In place of calculations or measurements, all entries below give a machine-learned model's estimate of what the named method would yield. Some random noise has been added.

With estimated HSE06, the binding energy (positive if they attract) (between neutral defects) for an interstitial Ru atom neighboring a S-on-As substitution in B3 aluminium arsenide is 0.0 eV.
Entry for a-Al₀.₆Nd₀.₄O₁.₅ on Si(001) with substitutional Ge on the Si site at the interface (remark: an idealized interface; a learned potential made the glass): estimated r²SCAN dopant segregation energy (positive if the dopant prefers the semiconductor interior to every interface site) = 0.1 eV.
System: a substitutional lanthanum atom adjacent to a sodium interstitial defect (La_Ge–Na_i) in germanium (Ge); functional: estimated HSE06; binding energy Eb (neutral pair from neutral constituents, energy released on pairing): 1.68 eV.
Estimated binding energy (positive if they attract) (between neutral defects) for the Bi$_{Si}$-Se$_{Si}$ complex in zincblende SiGe (F-43m, No. 216, an ordered alloy) (estimated HSE06): 0.0 eV.
Note that the estimated r²SCAN interfacial segregation energy (energy at the preferred interface site, taking the semiconductor interior as zero) for the HfGe/Ge(110) heterointerface hosting one Ag atom in an interstitial position (remark: an idealized interface) is -1.6 eV.
For reference, the estimated HSE06 E_bind (neutral pair from neutral constituents, positive means attraction) for the complex formed by a Mo interstitial and a Na-for-Al substitution in 2H-AlN is about 6.3 eV.
Density functional theory with estimated r²SCAN puts the interfacial segregation energy for an extra Al atom between lattice sites at the interface of V on SiGe(110) (remark: an idealized interface) at about -2.77 eV.
Estimated association energy (neutral defects, positive = bound) for the H-Ag pair (H_As–Ag_i) in zinc-blende boron arsenide (estimated HSE06): 4.94 eV.
For reference, the estimated r²SCAN interfacial segregation energy for an interface between Sb and Si(001) containing Be at a site normally held by Si (remark: an idealized interface) is -1.2 eV.
The entry for Cr at an interstitial site at the boundary between SiGe(110) and a film of TiSi (FeB type) (remark: an idealized interface) records the estimated r²SCAN interface segregation energy as -2.14 eV.
In the estimated r²SCAN description of the Cr(110)/Ti-ended Mn5Si3-type Ti₅Si₃(0001) boundary decorated with 2.1e14 atoms/cm² of N (remark: not checked against measurements), the relaxed film-substrate work of separation is about 3.5 J m-2.
Note that the estimated r²SCAN dopant segregation energy (best interface site relative to the semiconductor interior, negative if the interface is preferred) for S occupying one Si site at the junction of Sb (arsenic type) and Si(001) (remark: an idealized interface) is -1.91 eV.
Estimated r²SCAN | Rh(001) deposited over 1/2 ML of S on monazite-type LaPO₄(010) (remark: not checked against measurements) | relaxed separation work | about 0.14 J m-2
Turning to a-Mg₀.₈Al₀.₂O₁.₁ on Si(001) with one Te atom in place of a host Si atom at the interface (remark: an idealized interface; a learned potential made the glass), the estimated r²SCAN dopant segregation energy amounts to -0.7 eV.
Checked the estimated HSE06 binding energy (positive if bound) for neutral pair from neutral constituents for substitutional zirconium on the germanium site next to an interstitial gold atom (Zr_Ge–Au_i) in zinc-blende SiGe (modeled as an ordered alloy) and got 2.86 eV.
Evaluating the segregation energy per dopant atom for an interface between RhGe (MnP type) and Ge(001) containing one P atom in place of a host Ge atom (remark: an idealized interface) with estimated r²SCAN gives about -1.3 eV.
